At the ML-DFT-r2SCAN level, MgV4O11 in P6_322 shows a valence-band hole effective mass of 4.3 m₀.

At the ML-DFT-r2SCAN level, La2CuPdO6 in P2_1/c shows a valence-band hole effective mass of 1.73 m₀.

At the ML-r2SCAN+rVV10 level, Ba15Sr5Sb12F4 in C2/m shows a valence-band hole effective mass of 0.95 m₀.

At the ML-r2SCAN+rVV10 level, C17H14CuN5S in P-1 shows a valence-band hole effective mass of 10.9 m₀.